crystal	method	remark	static relative permittivity
amorphous Co64Si26Ti10 oxide	ML-r²SCAN	a learned potential made the glass	10.5
AlBaZrON glass (34.6 at.% Al, 9.3 at.% Ba, 2.8 at.% Zr, 26.1 at.% O and 27.2 at.% N)	ML-r²SCAN	a learned potential made the glass	11.9
silicon barium boron oxide glass (Si0.45Ba0.31B0.24O1.57)	ML-r²SCAN	a learned potential made the glass	7.9
ZrHfBaON glass (27 at.% Zr, 6.9 at.% Hf, 6.5 at.% Ba, 30.4 at.% O and 29.2 at.% N)	ML-r²SCAN	a learned potential made the glass	24.4
Se-Sb-In glass (39 at.% Sb and 16 at.% In, balance Se)	ML-r²SCAN	a learned potential made the glass	34.9
hafnium magnesium zirconium silicon oxide glass (Hf0.6Mg0.15Zr0.14Si0.11O1.85)	ML-r²SCAN	a learned potential made the glass	16.9
H-Ni-Si glass (31 at.% Ni and 23 at.% Si, balance H, 2.062 g/cm3)	ML-r²SCAN	a learned potential made the glass	12.9
Hf-Te-O glass (cation ratio Hf:Te = 62:38)	ML-r²SCAN	a learned potential made the glass	17.4